Estimated by a model fitted to DFT

At the estimated HSE06 level, the silicon–potassium complex (Si$_\text{N}$–K$_\text{i}$) in wurtzite AlN (P6$_{3}$mc, #186) (remark: shallow levels aren't counted) shows a charge-state transition level (2+/3+) referenced to the VBM of 0.7 eV.
According to surrogate HSE06, the magnesium–lithium complex (Mg$_\text{Ti}$–Li$_\text{i}$) in rutile (TiO$_{2}$) (remark: shallow levels aren't counted) has a charge-state transition level (-/+) referenced to the VBM of 0.43 eV.
According to estimated HSE06, the beryllium–iron complex (Be$_\text{Si}$–Fe$_\text{Si}$) in low quartz (SiO$_{2}$) (remark: shallow levels aren't counted) has a charge-state transition level (3-/2-) referenced to the VBM of 4.96 eV.
At the ML-predicted HSE06 level, the boron–rhenium complex (B$_\text{Hf}$–Re$_\text{Hf}$) in zircon-type HfSiO$_{4}$ (remark: shallow levels aren't counted) shows a charge-state transition level (0/+) referenced to the VBM of 2.89 eV.
According to surrogate HSE06, the sodium–titanium complex (Na$_\text{Si}$–Ti$_\text{Si}$) in beta-Si$_{3}$N$_{4}$ (remark: shallow levels aren't counted) has a charge-state transition level (4-/3-) referenced to the VBM of 5.4 eV.
At the estimated HSE06 level, the sulfur–beryllium complex (S$_\text{C}$–Be$_\text{i}$) in 4H-SiC (P6$_{3}$mc, #186) (remark: shallow levels aren't counted) shows a charge-state transition level (0/+) referenced to the VBM of 2.62 eV.
According to ML-HSE06, the tantalum–vacancy complex (Ta$_\text{Y}$–V$_\text{O}$) in bixbyite Y$_{2}$O$_{3}$ (remark: shallow levels aren't counted) has a charge-state transition level (2+/3+) referenced to the VBM of 3.4 eV.
At the ML-estimated HSE06 level, the indium–lithium complex (In$_\text{B}$–Li$_\text{i}$) in BN (F$\bar{4}$3m, #216) (remark: shallow levels aren't counted) shows a charge-state transition level (-/+) referenced to the VBM of 5.01 eV.
According to ML-predicted HSE06, the copper–molybdenum complex (Cu$_\text{Si}$–Mo$_\text{Zr}$) in ZrSiO$_{4}$ (I4$_{1}$/amd, #141) (remark: shallow levels aren't counted) has a charge-state transition level (2-/-) referenced to the VBM of 3.91 eV.
At the estimated HSE06 level, Li on Ga's site next to interstitial Ga in β-Ga2O3 (C2/m) (remark: shallow levels aren't counted) shows a charge-state transition level (+/2+) referenced to the VBM of 0.72 eV.
At the ML-predicted HSE06 level, the magnesium–zinc complex (Mg$_\text{Al}$–Zn$_\text{Al}$) in rhombohedral AlLaO$_{3}$ (remark: shallow levels aren't counted) shows a charge-state transition level (+/2+) referenced to the VBM of 0.11 eV.
According to estimated HSE06, Ga on Sn's site next to Mg on Sn's site in rutile SnO2 (P42/mnm) (remark: shallow levels aren't counted) has a charge-state transition level (2-/-) referenced to the VBM of 1.56 eV.
At the ML-predicted HSE06 level, the germanium–antimony complex (Ge$_\text{Al}$–Sb$_\text{Al}$) in α-Al$_{2}$O$_{3}$ (remark: shallow levels aren't counted) shows a charge-state transition level (-/+) referenced to the VBM of 5.45 eV.
According to surrogate HSE06, the titanium–copper complex (Ti$_\text{Hf}$–Cu$_\text{i}$) in o-HfO$_{2}$ (Pca2$_{1}$, #29) (remark: shallow levels aren't counted) has a charge-state transition level (+/2+) referenced to the VBM of 2.31 eV.
At the surrogate HSE06 level, the nickel–tungsten complex (Ni$_\text{Sc}$–W$_\text{Sc}$) in bixbyite Sc$_{2}$O$_{3}$ (remark: shallow levels aren't counted) shows a charge-state transition level (3-/2-) referenced to the VBM of 5.41 eV.
At the estimated HSE06 level, Al on Zr's site next to In on Zr's site in HfZrO4 (Pc) (an ordered alloy) (remark: shallow levels aren't counted) shows a charge-state transition level (2-/0) referenced to the VBM of 1.46 eV.
At the surrogate HSE06 level, the bromine–calcium complex (Br$_\text{O}$–Ca$_\text{Ge}$) in α-quartz GeO$_{2}$ (remark: shallow levels aren't counted) shows a charge-state transition level (+/2+) referenced to the VBM of 0.48 eV.
According to ML-estimated HSE06, Br on O's site next to S on O's site in bixbyite In2O3 (Ia-3) (remark: shallow levels aren't counted) has a charge-state transition level (5+/7+) referenced to the VBM of 0.4 eV.
According to estimated HSE06, the gallium–titanium complex (Ga$_\text{O}$–Ti$_\text{Zr}$) in monoclinic ZrO$_{2}$ (remark: shallow levels aren't counted) has a charge-state transition level (3+/5+) referenced to the VBM of 2 eV.
According to ML-estimated HSE06, the beryllium–copper complex (Be$_\text{Ca}$–Cu$_\text{Ca}$) in fluorite CaF$_{2}$ (remark: shallow levels aren't counted) has a charge-state transition level (3-/-) referenced to the VBM of 8.63 eV.
According to surrogate HSE06, the germanium–hydrogen complex (Ge$_\text{Mg}$–H$_\text{i}$) in rocksalt MgO (remark: shallow levels aren't counted) has a charge-state transition level (-/+) referenced to the VBM of 4.93 eV.
At the ML-predicted HSE06 level, the vacancy–potassium complex (V$_\text{Ga}$–K$_\text{i}$) in wurtzite GaN (P6$_{3}$mc, #186) (remark: shallow levels aren't counted) shows a charge-state transition level (2-/-) referenced to the VBM of 1.63 eV.
According to ML-estimated HSE06, the sodium–vacancy complex (Na$_\text{In}$–V$_\text{As}$) in CuAu-type GaInAs$_{2}$ (an ordered alloy) (remark: shallow levels aren't counted) has a charge-state transition level (-/+) referenced to the VBM of 0.08 eV.
At the ML-estimated HSE06 level, the fluorine–beryllium complex (F$_\text{S}$–Be$_\text{i}$) in 2H-MoS$_{2}$ (P6$_{3}$/mmc, #194) (remark: shallow levels aren't counted) shows a charge-state transition level (-/0) referenced to the VBM of 1.38 eV.